Crystal & Symmetry & Theory & Compression modulus [GPa] \\
\hline
PtInSb$_4$ & P2/m & ML-r²SCAN & 66 \\
Sb$_8$PdO$_8$Br$_{12}$ & C2/m & ML-r2SCAN+rVV10 & 24.9 \\